To the reader: each result here is what a machine-learned model estimates the named functional would give, not a calculation or measurement. Some random noise has been added.

Next is the In_Si substitutional defect at the NbGe2 (CrSi2 type)/Si(111) interface (remark: an idealized interface), where surrogate r2SCAN puts the interfacial dopant segregation energy at about -1.4 eV.
The short answer is that the surrogate r2SCAN segregation energy (minimum dopant energy over interface sites minus its energy within the semiconductor) for Be at a site normally held by Si at the interface of Si(110) with an overlayer of Ir (remark: an idealized interface) is -2.3 eV.
Surrogate r2SCAN predicts the dopant segregation energy for substitutional Bi on the Si site at the interface that SiGe(001) forms with Pd (remark: an idealized interface) to be -1.6 eV.
At the surrogate r2SCAN level, the dopant segregation energy (positive if the dopant prefers the semiconductor interior to every interface site) for Mg at a site normally held by Ge at the interface of Ge(001) with an overlayer of Hf2Cu (remark: an idealized interface) is -2.6 eV.
For substitutional Se on the Si site in the interfacial region of K/Si(111) (remark: an idealized interface), surrogate r2SCAN gives the segregation energy (dopant energy at the best interface site minus that inside the semiconductor) as about -3.2 eV.
For the Hf_i defect at an interface site in the Pd/Si(110) stack (remark: an idealized interface), surrogate r2SCAN gives the dopant segregation energy (best interface site relative to the semiconductor interior, negative if the interface is preferred) as about -2.61 eV.
For a system consisting of Ru at an interstitial site placed at the YPb2 (relaxed from COD 1523371)-on-Si(001) interface (remark: an idealized interface), the surrogate r2SCAN segregation energy per atom (most stable interface position minus a position inside the semiconductor) is -2.2 eV.
The dopant segregation energy that surrogate r2SCAN assigns to C at a site normally held by Ge at an interface site in the Hf2Si (CuAl2 type)/Ge(001) stack (remark: an idealized interface) is about -2.1 eV.
In this work, the dopant segregation energy (best interface site relative to the semiconductor interior, negative if the interface is preferred) for an interface between Hf3Si2 and Si(111) containing Sb at a site normally held by Si (remark: an idealized interface) at the surrogate r2SCAN level is about -0.9 eV.
In this work, the minimum segregation energy (interface minus semiconductor interior, at the most favourable site) for As substituting for Si at the SiGe(001) face beneath a layer of Ni3Ge (remark: an idealized interface) at the surrogate r2SCAN level is -0.95 eV.
What does surrogate r2SCAN give for the segregation energy (negative when the best interface site is more stable than a site inside the semiconductor) of the Ti_i defect at the buried interface of Ru2Si-covered Ge(110) (remark: an idealized interface)? -3.3 eV.
For one N atom in an interstitial position where Ni4B3 meets Si(001) (remark: an idealized interface), the segregation energy (energy change on moving the dopant from inside the semiconductor to its most stable interface site) at the surrogate r2SCAN level of theory is -1.5 eV.
For the interface segregation energy (lowest-energy interface site minus semiconductor bulk site) for Sb on the Si sublattice at the interface between CuAl (relaxed from COD 9017528) and Si(111) (remark: an idealized interface), the surrogate r2SCAN value is about -0.7 eV.
We report the surrogate r2SCAN solute segregation energy (energy with the dopant at its preferred interface site less that with it in the semiconductor) for Al at a site normally held by Si at the buried interface of LaGe-covered Si(110) (remark: an idealized interface) as -1.1 eV.
Density functional theory with surrogate r2SCAN puts the bulk-to-interface segregation energy for substitutional In in the interfacial region of TiNi2Ga (relaxed from COD 1522461)/Si(111) (remark: an idealized interface) at -1.7 eV.
For reference, the surrogate r2SCAN segregation energy (final minus initial energy as the dopant leaves the semiconductor interior for the best interface site) for the Al_i defect sitting between the Ru (hcp) film and the Si(110) surface (remark: an idealized interface) is about -2.1 eV.
